Estimated by a model fitted to DFT

wurtzite GaN in P63mc, Sc on Ga's site next to Zr on Ga's site by ML-predicted HSE => binding energy (positive means attraction) for n-type limit, E$_F$ = E$_c$ 0.09 eV
monoclinic zirconia in P2$_1$/c, no. 14, complex of a Fe interstitial defect and a substitutional Mg impurity at the Zr site by estimated HSE (remark: shallow levels aren't counted) => transition level ε(+1/+3) measured from the VBM 0.61 eV
4H-SiC in P63mc, vanadium (V, which isn't a vacancy) on Si's site next to interstitial Na by surrogate HSE => binding energy (positive means attraction) for neutral pair from neutral constituents 2.1 eV
diamond cubic silicon, complex of substitutional Bi and substitutional Be by ML-predicted HSE => binding energy (positive means attraction) for Be$_\text{Si}^{-2}$ + Bi$_\text{Si}^{+1}$ -> (Be$_\text{Si}$–Bi$_\text{Si}$)$^{-1}$ 1.23 eV
InGaZnO4 in P2/m, B on In's site next to Sc on Zn's site, an ordered alloy by ML-predicted HSE (remark: shallow levels aren't counted) => transition level ε(+1/+2) measured from the VBM 0.08 eV
Al$_2$O$_3$ (alumina) in R$\bar{3}$c, no. 167, migration of the Sn interstitial, corundum, +2 charge state by ML-predicted HSE => migration barrier 2.48 eV
monoclinic HfO2 in P21/c, As on Hf's site next to N on O's site by ML-estimated HSE => binding energy (positive means attraction) for E$_F$ = E$_v$ + E$_g$/2 1.21 eV
monoclinic gallium oxide, complex of a Cl interstitial defect and a substitutional Cu impurity at the Ga site by ML-estimated HSE (remark: shallow levels aren't counted) => transition level ε(-2/-1) measured from the VBM 3.61 eV
Y2O3 in Ia-3, Hf migration by the interstitial mechanism, bixbyite, charge +4 by ML-r²SCAN => migration barrier 2.15 eV
2H-aluminum nitride, complex of a Na interstitial defect and a Fe interstitial defect by surrogate HSE => binding energy (positive means attraction) for Fe$_\text{i}^{0}$ + Na$_\text{i}^{+1}$ -> (Fe$_\text{i}$–Na$_\text{i}$)$^{+1}$ 0.31 eV
HfZrO$_4$ (HZO) in Pc, no. 7, complex of a F interstitial defect and a substitutional Al impurity at the Zr site, alloy with ordered site occupancy by ML-estimated HSE => binding energy (positive means attraction) for Al$_\text{Zr}^{0}$ + F$_\text{i}^{0}$ -> (Al$_\text{Zr}$–F$_\text{i}$)$^{0}$ 1.46 eV
c-indium oxide, complex of a K interstitial defect and a substitutional P impurity at the O site by surrogate HSE => binding energy (positive means attraction) for n-type limit, E$_F$ = E$_c$ 0.48 eV
cubic boron arsenide in F$\bar{4}$3m, no. 216, complex of a substitutional Si impurity at the B site and a substitutional Li impurity at the B site by surrogate HSE => binding energy (positive means attraction) for n-type limit, E$_F$ = E$_c$ 0.89 eV
Si$_2$N$_2$O (disilicon dinitride oxide) in Cmc2$_1$, no. 36, migration of the C interstitial, orthorhombic, -2 charge state by ML-estimated r²SCAN => migration barrier 1.92 eV
low quartz (silica), complex of a Na interstitial defect and an O-on-Si antisite by estimated HSE (remark: shallow levels aren't counted) => transition level ε(+1/+2) measured from the VBM 0.78 eV
α-quartz GeO2 in P3121, O on Ge's site next to Zn on Ge's site by ML-HSE => binding energy (positive means attraction) for neutral pair from neutral constituents 2.18 eV
zinc-blende gallium arsenide in F$\bar{4}$3m, no. 216, complex of a F interstitial defect and a substitutional Be impurity at the Ga site by ML-estimated HSE (remark: shallow levels aren't counted) => transition level ε(-2/0) measured from the VBM 0.72 eV
wurtzite ZnO in P63mc, Be on Zn's site next to Nb on Zn's site by surrogate HSE (remark: shallow levels aren't counted) => transition level ε(+2/+3) measured down from the CBM 0.98 eV
wurtzite beryllium oxide in P6$_3$mc, no. 186, complex of an O vacancy defect and a substitutional Si impurity at the Be site by ML-HSE (remark: shallow levels aren't counted) => transition level ε(+1/+2) measured from the VBM 5.8 eV